Within ML-r²SCAN+rVV10 with HSE06 band edges, ML GaTe in contact with V(110) (remark: this method failed a lab check) is found to have an n-type SBH of 0.63 eV.
Within ML-r2SCAN, Ba0.66Pb0.34O glass (remark: a learned potential made the glass) is found to have a static k value of 15.6.
Within ML-r2SCAN, Hg5Fe9TeSe7 [P3m1, no. 156] is found to have a K0 of 28.0 GPa.
The (10-1) surface of Re4N [C2/m] was studied in ML-r2SCAN, where its surface formation energy equals 2.63 J/m^2.
Within ML-r²SCAN+rVV10 with HSE06 band edges, orthorhombic PtGe2(010) on a cubic In2O3(110) substrate (remark: this method failed a lab check) is found to have an n-type SBH of -0.29 eV.
ScAgP2S6 in bilayer form was studied in ML-r²SCAN+rVV10 (remark: this method failed a lab check), where its reversible work of separation per unit interface area equals 0.242 J/m^2.
Within ML-HSE06 + SOC, the GaAs0.5Sb0.5/In0.6875Al0.125Ga0.1875As heterojunction grown on InP(001) (remark: this method failed a lab check) is found to have an Ev(GaAs0.5Sb0.5) - Ev(In0.6875Al0.125Ga0.1875As) of 0.40 eV.
Al2Co9Ta [P4/mmm, no. 123] was studied in ML-r2SCAN, where its estimated VBM–CBM gap equals 0.00 eV.
In2O3-SnO2-WO3 glass (30.7 mol% In2O3 and 26.1 mol% WO3, balance SnO2) was studied in ML-r²SCAN+rVV10 (remark: a learned potential made the glass), where its E_form equals -1.89 eV per atom.
Sc(0001) deposited on LaAlO3(10−14) was studied in ML-r²SCAN+rVV10 (remark: this method failed a lab check), where its interfacial cleavage energy equals 2.14 J/m^2.
Within ML-r²SCAN with HSE06 band edges, a vacancy on the Na sublattice (VNa) in PdNa2H4 [I4/mmm, no. 139] (in the growth environment that most promotes this defect) (remark: further charges may be stable) is found to have an E_form (EF at midgap) of 1.81 eV.
LaAl2Fe4Co3Ag [I4/mcm] was studied in ML-r2SCAN, where its estimated VBM–CBM gap equals 0.00 eV.